Values estimated by a neural network for possibly hypothetical materials:

compound, symmetry, system, method, remark, result
VN (100)/ZrSe2 monolayer contact, -, -, ML-r²SCAN+rVV10 with HSE06 band edges, this method failed a lab check, n-type Schottky barrier height 0.24 eV
Y15Zr22N40(0001), "R-3m, rhombohedral", -, ML-r²SCAN, -, electron work function 6.50 eV
amorphous Sr93Hf7 oxide, -, -, ML-r²SCAN+rVV10, a learned potential made the glass, density 4.72 g/cm³
Sc2Se3 (001)/BaHBr (001) heterostructure, -, -, ML-r²SCAN+rVV10 with HSE06 band edges, -, VBO (Sc2Se3 relative to BaHBr) 1.21 eV
melt-quenched amorphous Si10As7Se51S32, -, -, an ML model of a learned potential, -, density 3.13 g/cm³
IrIn6Sb2, "P-62m, hexagonal", "In–Ir exchange defect, charge: 0", ML-r²SCAN, -, energy required to interchange two atoms on nearby lattice sites 1.56 eV
Si-ended La2SiO5 (010) covered by Au (001), -, -, ML-r²SCAN+rVV10 with HSE06 band edges, -, n-type Schottky barrier height 3.03 eV
Sr3PdZn3, "Immm, orthorhombic", -, ML-r²SCAN, -, ΔEf -0.34 eV per atom
LiMn3V4Zn2O14, "P21/m, monoclinic", "neutral point defect Vac(Li), Li-rich conditions", ML-r²SCAN, -, energy of formation 2.58 eV
Au5Sn/β-Ga2O3 (-201) interface, -, -, ML-r²SCAN with HSE06 band edges, this method failed a lab check, n-type Schottky barrier height 0.76 eV
Hf4CO, "P-3m1, trigonal", -, ML-r²SCAN+rVV10, -, estimated E_gap 0.00 eV
β-(InxGa1−x)2O3 (x = 0.25)/β-AlGaO3 heterojunction (substrate: β-Al0.75In0.5Ga0.75O3(001)), -, -, an ML model of a dielectric-dependent hybrid + SOC, this method failed a lab check, CBO (β-AlGaO3 relative to β-In0.5Ga1.5O3) 1.08 eV
NaBiW2O8, P2/c, (010) surface, ML-r²SCAN, -, ionization potential 6.93 eV
CuBSe2 (110) covered by Au (111), -, -, ML-r²SCAN+rVV10 with HSE06 band edges, this method failed a lab check, n-type Schottky barrier height 1.56 eV
KTi7C26S14, "C2/c, monoclinic", -, ML-r²SCAN+rVV10, -, bulk elastic modulus 66 GPa
crystalline NiVN2 on amorphous HfO2 with 2 O/nm² between them, -, -, ML-r²SCAN, a learned potential made the glass; this method failed a lab check, EWF 4.77 eV
TaPd3/diamond (110) interface, -, -, ML-r²SCAN with HSE06 band edges, this method failed a lab check, n-type Schottky barrier height 4.27 eV
Ca2IrPt3Sn4, "P-4m2, tetragonal", -, ML-r²SCAN, -, room-temperature resistivity 28.0 μΩ-cm
Mg4TeSe2S, "Pmn21, orthorhombic", -, ML-vdW-DF-cx, -, estimated E_gap 2.54 eV
TiS5, "Cmcm, orthorhombic", -, ML-r²SCAN+D4, -, estimated E_gap 0.00 eV
RbMgInHgS4, "Ama2, orthorhombic", -, ML-r²SCAN+rVV10, -, "isotopically pure average lattice thermal conductivity at 300 K (r2SCAN, BTE) 0.71 W/(m·K)"
HgZn2Si3As6, Pna21, -, ML-r²SCAN, -, average linear thermal expansion coefficient at 300 K 7.4 ×10⁻⁶ K⁻¹
amorphous Ge58Hf42 oxide, -, -, ML-r²SCAN+rVV10, a learned potential made the glass, Young's modulus 86 GPa
Sr4LaSbS2Se2, "R3m, rhombohedral", -, ML-r²SCAN+rVV10, -, bulk elastic modulus 50.0 GPa